Machine-learning estimates, not calculations

Calculations on Nb at the Hf position neighboring Nb at the Hf position in monoclinic HfO2 [P21/c] with ML-HSE yield an E_bind (E_F at the CBM, positive = bound) of -0.09 eV.